Estimates from a network trained on simulations for known or invented materials:

| compound | method | result |
|---|---|---|
| BaAu2P4(001)/CaMoO4(101) heterointerface | ML-r²SCAN+rVV10 with HSE06 band edges | E_v(BaAu2P4) - E_v(CaMoO4) 3.55 eV |
| CeO2(110)/AlSb(110) heterointerface | ML-r²SCAN+rVV10 with HSE06 band edges | E_v(CeO2) - E_v(AlSb) -2.61 eV |
| MgO2H2(0001)/MgCN2(01-12) heterointerface | ML-r²SCAN+rVV10 with HSE06 band edges | E_v(MgO2H2) - E_v(MgCN2) -0.88 eV |
| GeSe(100)/Te(10-10) heterointerface | ML-r²SCAN+rVV10 with HSE06 band edges | E_v(GeSe) - E_v(Te) -0.23 eV |
| Ca3PN(100)/KCl(100) heterointerface, coincidence cell 2 | ML-r²SCAN+rVV10 with HSE06 band edges | E_v(Ca3PN) - E_v(KCl) 5.20 eV |
| Ar(100)/Si(100) heterointerface, coincidence cell 4 | ML-r²SCAN+rVV10 with HSE06 band edges | E_v(Ar) - E_v(Si) -5.89 eV |
| CoCr2O4(100)/Sr4As2O(001) heterointerface | ML-r²SCAN+rVV10 with HSE06 band edges | E_v(CoCr2O4) - E_v(Sr4As2O) -1.77 eV |
| Cc Cu2SiSe3(010) on R-3c Al2O3(0001) | ML-r²SCAN+rVV10 with HSE06 band edges | E_v(Cu2SiSe3) - E_v(Al2O3) 3.19 eV |
| GaP(110)/CuGaS2(101) heterointerface, coincidence cell 2 | ML-r²SCAN+rVV10 with HSE06 band edges | E_v(GaP) - E_v(CuGaS2) 0.12 eV |
| R3m MoS2(0001) on Fd-3m Si(111), fit 4 | ML-r²SCAN+rVV10 with HSE06 band edges | E_v(MoS2) - E_v(Si) -0.02 eV |
| GaAsO4(0001)/tetragonal BaTiO3(100) heterointerface | ML-r²SCAN+rVV10 with HSE06 band edges | E_v(GaAsO4) - E_v(BaTiO3) -1.49 eV |
| Fm-3m LaP(100) on I-42d MgGeP2(001) | ML-r²SCAN+rVV10 with HSE06 band edges | E_v(LaP) - E_v(MgGeP2) 0.44 eV |
| ZnAs(010)/IrP3(110) heterointerface | ML-r²SCAN+rVV10 with HSE06 band edges | E_v(ZnAs) - E_v(IrP3) -0.76 eV |
| C2/m HgCdO2(11-1) on P4mm BaTiO3(110) | ML-r²SCAN+rVV10 with HSE06 band edges | E_v(HgCdO2) - E_v(BaTiO3) 0.29 eV |
| R-3c GaF3(0001) on R-3c Ga2O3(10-11) | ML-r²SCAN+rVV10 with HSE06 band edges | E_v(GaF3) - E_v(Ga2O3) -2.38 eV |
| P42/nmc Zn3P2(100) on R-3m Ge4As2Te7(0001) | ML-r²SCAN+rVV10 with HSE06 band edges | E_v(Zn3P2) - E_v(Ge4As2Te7) -0.15 eV |
| YTaO4(11-1)/SrMg2As2(0001) heterointerface | ML-r²SCAN+rVV10 with HSE06 band edges | E_v(YTaO4) - E_v(SrMg2As2) -4.10 eV |
| Ba2TiO4(010)/CaB2O4(101) heterointerface | ML-r²SCAN+rVV10 with HSE06 band edges | E_v(Ba2TiO4) - E_v(CaB2O4) 1.51 eV |
| I4/mmm SrO2(001) on Pm-3m BaSnO3(100) | ML-r²SCAN+rVV10 with HSE06 band edges | E_v(SrO2) - E_v(BaSnO3) 0.52 eV |
| MgCl2(0001)/Ba2ZrO4(001) heterointerface | ML-r²SCAN+rVV10 with HSE06 band edges | E_v(MgCl2) - E_v(Ba2ZrO4) -4.19 eV |
| BiF3(101)/HfPdSn(110) heterointerface | ML-r²SCAN+rVV10 with HSE06 band edges | E_v(BiF3) - E_v(HfPdSn) -4.33 eV |
| Immm Na2PtO2(011) on C2/c LuNbO4(010) | ML-r²SCAN+rVV10 with HSE06 band edges | E_v(Na2PtO2) - E_v(LuNbO4) 3.33 eV |
| AlAs(111)A/Y2Se3(0001) [R-3m] heterointerface | ML-r²SCAN+rVV10 with HSE06 band edges | E_v(AlAs) - E_v(Y2Se3) 1.25 eV |
| BaWO4(001)/Sr2TiO4(001) heterointerface | ML-r²SCAN+rVV10 with HSE06 band edges | E_v(BaWO4) - E_v(Sr2TiO4) -1.74 eV |